Task: estimate the ML-r2SCAN+U result for monoclinic TlNiInI₆ (space group C2/c).
Answer: hole eff. mass 1.34 m0

Task: estimate the ML-GW (G₀W₀@r2SCAN) result for cubic Ni₂SiO₄ (space group Fd3̄m).
Answer: predicted band-gap energy 4.65 eV

Q: What does ML-r2SCAN and r2SCAN+rVV10 give for Ca2HgAsBr3 (space group Pm-3m)?
A: The optical permittivity ε_opt is 5.27.

Q: What does ML-DFT-HSE06 give for tetragonal BaSrFeCu₂O₆ (space group P4/mmm)?
A: The predicted band-gap energy is 0.00 eV.

Task: estimate the ML-DFT-r2SCAN result for trigonal ordered Sr₀.₅Ca₀.₅SO₄ (space group P3̄m1).
Answer: optical permittivity ε_opt 2.41

Q: What does ML-DFT-r2SCAN give for a (011̄8)-oriented surface of rhombohedral La₃N₂ (space group R3̄m)?
A: The workfunction is 2.32 eV.

Task: estimate the ML-r2SCAN+rVV10 result for orthorhombic KTl₂PbCl₅ (space group Cmc2₁).
Answer: shear elastic modulus 7.2 GPa

Task: estimate the ML-r2SCAN+rVV10 result for triclinic TaMoReS₆ (space group P1).
Answer: shear elastic modulus 37.4 GPa

Q: What does ML-DFT-r2SCAN give for a Ni₃Hf electrode on Al₂O₃ (remark: a learned potential made the glass; this method failed a lab check)?
A: The eWF is 4.10 eV.

Task: estimate the ML-r2SCAN+U result for orthorhombic CsVO(PO₄) (space group P2₁2₁2₁).
Answer: predicted band-gap energy 2.76 eV

Q: What does ML-r2SCAN+rVV10 give for RuO₂(110) grown on BeS(110) (remark: this method failed a lab check)?
A: The work of separation is 1.05 J/m^2.

Q: What does ML-DFT-r2SCAN give for a (101̄0)-oriented surface of hexagonal Sc₁₀Si₃Bi₃ (space group P6̄2m)?
A: The workfunction is 4.04 eV.

Task: estimate the ML-DFT-r2SCAN result for orthorhombic KTa₈W₃N₆ (space group Imma).
Answer: shear elastic modulus 104 GPa

Q: What does ML-r2SCAN+rVV10 with HSE06 band edges give for Ga₂AsP(112) [zincblende (110)] grown on ZrOS(110)?
A: The valence band offset ΔEv (positive if lower in ZrOS) is 1.94 eV.

Task: estimate the ML-RPBE result for a (0001)-oriented surface of hexagonal La₃Hg (space group P6̄2m).
Answer: E_ads(H) from RPBE -0.73 eV

Q: What does an ML model of the study of adsorption in HSE06+D4 (starting from r2SCAN's structures) give for a (301)-oriented surface of tetragonal FeIr₈ (space group I4/mmm)?
A: The HSE06-D4 adsorption energy of CO is -2.44 eV.

Task: estimate the ML-GW (G₀W₀@r2SCAN) result for CaAgP (space group P21/m).
Answer: predicted band-gap energy 0.62 eV

Task: estimate the ML-r2SCAN+rVV10 result for trigonal La₂O₃(0001) grown on SrMg₂As₂(0001), fit 2 (remark: this method failed a lab check).
Answer: work of separation 1.01 J/m^2

Task: estimate the ML-r2SCAN+U result for DyGa2Ni3H3SeO12 (space group P-1) (remark: without LO-TO splitting).
Answer: highest phonon wavenumber at q = 0 (without LO–TO splitting) 3491 cm⁻¹

Q: What does ML-DFT-r2SCAN give for Zn2SnSiSb4 (space group I-4)?
A: The isotope-pure κph at room temperature, averaged over directions (BTE, r2SCAN) is 13.9 W m⁻¹ K⁻¹.

Task: estimate the ML-DFT-r2SCAN result for monoclinic Ti₃Cu₉Ru₂Pb₄ (space group P2₁/m).
Answer: incompressibility 97 GPa

Q: What does ML-r2SCAN with HSE06 band edges give for a vacancy on the Mg sublattice (VMg) in tetragonal MgBeGe₂P₄ (space group I4̄) (remark: further charges may be stable)?
A: The E(+/0) - E_VBM is 0.58 eV.

Task: estimate the ML-DFT-r2SCAN result for cubic YRhZnSb (space group F4̄3m).
Answer: incompressibility 106 GPa

Q: What does ML-r2SCAN+rVV10 give for non-crystalline Zr–Si–Ti–O (14.7 at.% Zr, 11.3 at.% Si, 7.3 at.% Ti and 66.7 at.% O) (remark: a learned potential made the glass)?
A: The material density is 3.99 g/cm3.

Q: What does ML-r2SCAN+rVV10 give for WSSe monolayer (Se side down) on a HfTe₂ electrode?
A: The work of separation without relaxation is 0.27 J/m^2.

Task: estimate the ML-r2SCAN+rVV10 result for monoclinic P₁₀H₁₄N₂O₆S₂ (space group P2₁/c).
Answer: conduction-band effective mass 2.34 m0

Task: estimate the ML-DFT-r2SCAN result for Mg2Au2Sb (space group P4/mbm).
Answer: shear elastic modulus 21.2 GPa

Q: What does ML-DFT-r2SCAN give for monoclinic Li₂KNpS₆ (space group C2/m)?
A: The conduction-band effective mass is 6.9 m0.

Task: estimate the ML-DFT-r2SCAN result for tetragonal TiNbCN (space group I4mm).
Answer: shear elastic modulus 200 GPa

Q: What does ML-DFT-r2SCAN give for a stack with a mixed oxide of boron (50%) and tin (50%) between amorphous SiO₂ and amorphous HfO₂ at a coverage of 3.6×10¹⁴ cations/cm² (remark: a learned potential made the glass; this method failed a lab check; the HfO2 is largely crystalline)?
A: The Vt shift is -0.084 V.

Task: estimate the ML-r2SCAN+rVV10 result for amorphous Si68Fe32 oxynitride with 6% N (remark: a learned potential made the glass).
Answer: tensile modulus 72 GPa

Q: What does ML-r2SCAN+rVV10 give for monoclinic C₆H₄ZnNO₂ (space group P2₁/c)?
A: The hole eff. mass is 7.6 m0.